Values estimated by a neural network for materials that may not exist (not simulated directly):

According to ML-r²SCAN+rVV10, Ba3 Pb1 Se4 (space group P21/m, no. 11) has a mean κ_lat at 300 K with no phonon–isotope scattering (r2SCAN phonon BTE) of 1.45 W m⁻¹ K⁻¹. At the ML-r²SCAN+rVV10 level, Cd2 In1 Na1 Te4 (space group Cm, no. 8) (at 300 K) shows a κ_lat without phonon-isotope scattering of 0.96 W m⁻¹ K⁻¹. According to ML-r²SCAN+rVV10, Cd1 Na1 S3 Tl1 (space group Cc, no. 9) (temperature: 300) has a mean κ_lat at 300 K with no phonon–isotope scattering (r2SCAN phonon BTE) of 1.36 W m⁻¹ K⁻¹. According to ML-DFT (r2SCAN), Pr2ZnNiO6 (space group P21/c) (at 300 K) has a κ_lat without phonon-isotope scattering of 4.5 W m⁻¹ K⁻¹.